Estimates, from a fitted model

Columns: ML-estimated work function [electron volts]; ML-estimated Debye temperature [K]; ML-estimated thermal conductivity κ [W/(cm K)]; ML-estimated atomic volume [Å³]; ML-estimated polycrystalline bulk modulus [GPa]
GaSiTe | 4.83, 234, 0.11, 26.2, 36
CH₆NSnI₀.₆Cl₂.₄ | 4.76, 182, 0.008, 16.06, 12
La₀.₀₄Mn₀.₉₆B₆ | 4.60, 1107, 0.24, 7.45, 230
TaGa | 4.41, 326, 0.18, 16.27, 190
Si₃Ru₁₃ | 4.85, 401, 0.15, 13.38, 280
CeBiSe | 3.97, 200, 0.051, 28.6, 66
YbFe₆ | 3.75, 339, 0.19, 13.88, 110
Ho₀.₇₅Dy₀.₂₅ (P6₃/mmc, #194) | 3.16, 183, 0.09, 31.0, 40
BeCu2N2 | 4.86, 462, 0.17, 9.42, 160
BiSbTeS₂ | 5.25, 187, 0.0068, 27.5, 40
Pt₀.₀₅W₀.₉₅ | 4.77, 353, 0.31, 15.73, 330
BiTeAsS₂ | 5.24, 190, 0.0066, 26.0, 39
Hf₃Rh | 3.72, 174, 0.026, 19.90, 130
W₀.₃Nb₀.₇ | 4.13, 297, 0.66, 17.27, 210
CoPd₂ | 4.84, 333, 0.8, 13.71, 180
La₀.₂Ca₀.₈B₆ | 2.63, 866, 0.17, 10.20, 170
PrO₆ | 5.46, 250, 0.015, 14.87, 29
Tl(NiTe)₂ | 4.70, 162, 0.12, 22.4, 43
ordered MgSn₀.₅Ge₁.₅S₅ | 5.42, 277, 0.014, 23.3, 33
Li2Y3PO8 | 4.37, 511, 0.024, 12.05, 120
TlGe | 4.04, 130, 0.14, 25.7, 39
P0.61As0.39 | 4.39, 269, 0.13, 20.6, 30
La₀.₁₉Ca₀.₈₁B₆ | 2.65, 863, 0.17, 10.22, 170
Dy₀.₅Gd₀.₅B₅.₈₇ | 3.69, 648, 0.32, 9.83, 170